Neural-network predictions (not first-principles results).

[ML-r2SCAN] ErSi2Ni6B2 [Immm]: room-temperature resistivity = 32.1 micro-ohm cm
[ML-r2SCAN] FrRb2CaTaF10 [I4_1/a] (remark: without LO-TO splitting): ω_max(Γ) = 593 cm⁻¹
[ML-r2SCAN+rVV10 on a learned potential's paths] Mg4Hg4Te6SeO [P-43m], Hg vacancy diffusion, ion charge: 2, path: the easiest: migration barrier Em = 0.70 eV
[an ML model of a dielectric-dependent hybrid with spin–orbit coupling] interface of lead metastannate with barium zirconate grown on SrHfO3(001) (remark: this method failed a lab check): conduction-band offset (BaZrO3 minus PbSnO3) = 1.51 eV